Formula  Space group  Method  Conduction-band effective mass along c [m_0]
AlGa3(PO4)3  Imma  ML-r2SCAN+U  1.96